crystal; symmetry; theory; estimated least direct gap with spin-orbit coupling [eV]
K2Ra2UO6; C2/m; ML-HSE06; 3.77
Sb4(Te2S6)3; P21/c; ML-r2SCAN+rVV10; 1.20
Tc2O5(SO4)2; Pba2; ML-HSE06; 3.53
Tl3SbO4; P63mc; ML-r2SCAN; 2.25
Rb2SrMgP2; P-4m2; ML-r2SCAN+rVV10; 1.58
Ra5BaS6; C2/m; ML-r2SCAN+rVV10; 2.60
Rb2SnI2Cl4; C2/m; ML-r2SCAN+rVV10; 1.60
Li2HgBr4; I-4; ML-HSE06; 3.46
K4US5; I4/m; ML-r2SCAN+rVV10; 0.92
Ag3LuI6; C2; ML-r2SCAN+rVV10; 2.65
Sr2LaTeBr2Cl3; P21/c; ML-r2SCAN+rVV10; 2.61
Cs2KAlCl6; Fm-3m; ML-HSE06; 6.22
PdRuCl6; C2/m; ML-r2SCAN+rVV10; 0.68
Na2Sc2HfS6; P4212; ML-HSE06; 2.68
Mg3AlP7; P21/m; ML-HSE06; 1.74
LuI2Cl; Cmcm; ML-r2SCAN+rVV10; 2.78